Estimated by a model fitted to DFT

Within surrogate r²SCAN+rVV10, Xe(100) on top of AlN(10-10) is found to have a work of separation of 0.2 J/m².

P6/mmm YSi2(11-20) on Pnma SrCaGe(001) was studied in surrogate r²SCAN+rVV10 (remark: this method failed a lab check: work of separation), where its work of separation equals 1.2 J/m².

Within surrogate r²SCAN+rVV10, Ta(100) on top of Li2Te(111) (remark: this method failed a lab check: work of separation) is found to have a work of separation of 1 J/m².

Within surrogate r²SCAN+rVV10, Ti8Se3(001) on top of SiGe(110) (remark: this method failed a lab check: work of separation) is found to have a work of separation of 2.6 J/m².